Surrogate-model predictions

h-BN (#194), (Clᵢ–Sr_B) defect complex; ML-hybrid DFT (HSE06) (remark: shallow levels aren't counted); double acceptor level (-1/-2) above Ev: 4.84 eV
HfZrO4 (Pc), P on O's site next to Y on Hf's site, an ordered alloy; surrogate hybrid DFT (HSE06) (remark: shallow levels aren't counted); transition level (+2/0) above Ev: 2.65 eV
zinc-blende SeZn (#216), P interstitial migration, q=0; estimated DFT (r2SCAN); migration barrier: 0.76 eV
alpha-quartz O₂Si, (Te_O–K_Si) defect complex; ML-hybrid DFT (HSE06) (remark: shallow levels aren't counted); double donor level (+2/+1) above Ev: 1.42 eV